Surrogate-model predictions

{"formula": "o-HfO2", "sg": "Pca21", "case": "complex of one C atom in an interstitial position and substitutional Si on the Hf site at nearest-neighbour separation", "xc": "ML-predicted HSE06", "binding energy in the neutral charge state [eV]": 2.05}
{"formula": "4H-SiC", "sg": "P63mc", "case": "Sc on Si's site next to interstitial N", "xc": "ML-HSE06", "binding energy for Sc_Si(-1) + N_i(-1) → Sc_Si–N_i(-2) [eV]": 0.16}